Machine-learning estimates, not calculations

beta-Si3N4 (P63/m), Ag on Si's site next to Al on Si's site | estimated hybrid DFT (HSE06) (remark: shallow levels aren't counted) | transition level above valence band (-2/-3) 2.66 eV
polar orthorhombic hafnium dioxide (Pca21), pair made of a lutetium dopant on a hafnium site and a tantalum dopant on a hafnium site | ML-predicted hybrid DFT (HSE06) (remark: shallow levels aren't counted) | transition level above valence band (-2/-3) 5.38 eV
zinc monoxide, pair made of a silver dopant on a zinc site and a cadmium dopant on a zinc site | surrogate hybrid DFT (HSE06) (remark: shallow levels aren't counted) | transition level above valence band (+1/0) 0.33 eV
zinc telluride, pair made of a magnesium dopant on a zinc site and hydrogen in an interstitial position | surrogate hybrid DFT (HSE06) | binding energy (positive if they attract) (Mg_Zn(0) + H_i(+1) → Mg_Zn–H_i(+1)) 0.17 eV